bilayer MnGa2S4 / ML-r2SCAN+rVV10 (remark: this method failed a lab check) / reversible work of separation per unit interface area: 0.298 J m-2
SrCuBi in P63/mmc, (11-24) surface / ML-r2SCAN+rVV10 / surface energy σ: 0.80 J m-2
YGa6 on InAlP2(110) / ML-r2SCAN with HSE06 band edges (remark: this method failed a lab check) / barrier height Φ_Bn: 0.95 eV
junction between Hg0.4375Cd0.5625S0.8125Te0.1875 and Hg0.25Cd0.75S (substrate: InP(001)) / ML-HSE06 with spin–orbit coupling (remark: this method failed a lab check) / conduction band step from Hg0.4375Cd0.5625S0.8125Te0.1875 to Hg0.25Cd0.75S: 0.20 eV
largely disordered CaTi on amorphous Al2O3 / ML-DFT-r2SCAN (remark: a learned potential made the glass; this method failed a lab check) / effective workfunction Φ_eff: 3.20 eV
In2TiMoO8 (indium titanium molybdenum oxide) in P2, monoclinic / ML-DFT-r2SCAN / r2SCAN high-frequency relative permittivity: 5.51
intermetallic BaIn7Cu11Ni2 in Pmmm, orthorhombic / ML-r2SCAN, quasi-harmonic to first order / mean linear thermal expansion coefficient at 300 K from r2SCAN: 17.7 ppm/°C
V3Re on amorphous ZrO2 / ML-DFT-r2SCAN (remark: a learned potential made the glass; this method failed a lab check) / effective workfunction Φ_eff: 3.97 eV